{"formula": "CaZnPtO4", "sg": "P1", "xc": "ML-DFT-r2SCAN", "conduction-band effective mass [m_e]": 1.41}
{"formula": "amorphous Te0.65Se0.2Si0.15", "xc": "ML-DFT-r2SCAN", "remark": "a learned potential made the glass", "static relative permittivity ε_r": 19.8}
{"formula": "amorphous S0.47Ge0.37As0.16", "xc": "an ML model of a learned potential", "mass density [g/cm3]": 3.49}
{"formula": "MnNaRb2O4", "sg": "P21/m", "xc": "ML-DFT-HSE06", "predicted E_g [eV]": 3.62}
{"formula": "amorphous Si0.68Y0.32O1.84", "xc": "an ML model of a learned potential", "mass density [g/cm3]": 3.17}
{"formula": "HfGa2O5", "sg": "P63/mmc", "xc": "ML-DFT-r2SCAN", "formation energy per atom [eV per atom]": -2.50}
{"formula": "Ta3B2(100) grown on Bi2TeO6(010)", "xc": "ML-r2SCAN+rVV10", "remark": "this method failed a lab check", "separation work [J/m²]": 4.58}
{"formula": "amorphous Si41Al28Zr16Zn15 oxide", "xc": "ML-r2SCAN with HSE06's shift", "remark": "a learned potential made the glass; this method failed a lab check", "predicted optical band gap (Tauc) [eV]": 5.64}
{"formula": "Sc4Co3Rh", "sg": "Pm", "xc": "ML-DFT-r2SCAN", "plasma energy [eV]": 2.02}
{"formula": "SnO(001) (litharge structure) covered by Cr(110)", "xc": "ML-r2SCAN+rVV10 with HSE06 band edges", "Schottky barrier Φ_n [eV]": -0.18}
{"formula": "Ti2O3(01-12) on a Cu2ZnGeSe4(001) substrate, coincidence cell 2", "xc": "ML-r2SCAN+rVV10 with HSE06 band edges", "remark": "this method failed a lab check", "Schottky barrier Φ_n [eV]": -0.06}
{"formula": "CaPdIn2", "sg": "Cmcm", "case": "neutral Ca vacancy, Ca-rich", "xc": "ML-DFT-r2SCAN", "E_f [eV]": 2.45}
{"formula": "Cu3Al(001) on an AgInSe2(101) substrate", "xc": "ML-r2SCAN+rVV10 with HSE06 band edges", "remark": "this method failed a lab check", "Schottky barrier Φ_n [eV]": -0.12}
{"formula": "Bi(01-12) contact to BiOBr monolayer", "xc": "ML-r2SCAN+rVV10 with HSE06 band edges", "remark": "this method failed a lab check", "Schottky barrier Φ_n [eV]": -0.34}
{"formula": "SnPb4SeS4", "sg": "R3m", "xc": "ML-DFT-r2SCAN", "formation energy per atom [eV per atom]": -0.61}
{"formula": "SnAl3MgN5", "sg": "P21", "case": "(201) slab, from the bulk band edges", "xc": "ML-DFT-HSE06", "ionization energy [eV]": 6.22}